tetragonal Pd<sub>24</sub>GeSi<sub>7</sub>O<sub>64</sub> in No. 111 by ML-r²SCAN → predicted band gap 0.39 eV
orthorhombic Ra<sub>2</sub>SiO<sub>4</sub> in No. 62 by ML-r²SCAN0 → electronic permittivity 3.13
tetragonal Rb<sub>2</sub>NbI<sub>5</sub>Cl in No. 122 by ML-r²SCAN+rVV10 → shear modulus 6.5 GPa
MgTi2O5 in P21, Ti migration by the vacancy mechanism, charge: 3, path: the easiest by ML-HSE06 on a learned potential's paths → migration barrier 1.91 eV